* (10-10)-oriented FeMn2NaO6 surface [P6_3/mcm, #193], from the bulk band edges: ML-HSE06 hybrid DFT IP 7.24 eV
* Sn3Si2O9 [P-4m2], (111) surface, from the bulk band edges: ML-r2SCAN+U IP 6.29 eV
* SrMn2Pb3F18 [R-3], (0001) surface, from the bulk band edges: ML-HSE06 hybrid DFT IP 9.56 eV
* (20-1)-oriented Al3O6Sc surface [Cc, #9], from the bulk band edges: ML-r2SCAN meta-GGA IP 7.76 eV
* (0001)-oriented OSnSr3 surface [P6_3/mmc, #194], from the bulk band edges: ML-HSE06 hybrid DFT IP 3.01 eV
* (130)-oriented AlBiCa2S5 surface [Cmc2_1, #36], from the bulk band edges: ML-r2SCAN+rVV10 IP 5.60 eV
* (102)-oriented Ba11H38C11N2O2 surface [P2_1, #4], from the bulk band edges: ML-HSE06 hybrid DFT IP 4.11 eV
* (01-1)-oriented C2H7GaO8S surface [P-1, #2], from the bulk band edges: ML-r2SCAN+rVV10 IP 7.67 eV
* cadmium silicon phosphide (CdSiP2) [Pca2_1, #29], (010) surface, from the bulk band edges: ML-r2SCAN meta-GGA IP 5.55 eV
* (10-1)-oriented NaO4Rb3Zr surface [P2_1/c, #14], from the bulk band edges: ML-HSE06 hybrid DFT IP 4.35 eV
* (100)-oriented Sc2SrTe4 surface [Pnma, #62], from the bulk band edges: ML-r2SCAN+rVV10 IP 4.28 eV
* (20-1)-oriented Cs2Cu2O10Se2Tl surface [C2/m, #12], from the bulk band edges: ML-r2SCAN meta-GGA IP 5.76 eV